# Output of a DFT surrogate for real and hypothetical materials (not calculations)

Ti7Ta2MgNO2 (11-20) (space group R3m, rhombohedral); ML-r²SCAN; WF: 3.57 eV